compound, symmetry, case, theory, median phonon mean free path for heat conduction [nm]
PrRa2SbO6, No. 148, temperature: 300 K, ML-r2SCAN, 1.98
monobasic potassium phosphate, No. 4, temperature: 300 K, ML-r2SCAN, 5.7
MoSnGaO6, No. 102, temperature: 300 K, ML-r2SCAN+U, 54
LiFr2CuS4, I-4, at 300 K, ML-r2SCAN+rVV10, 18.7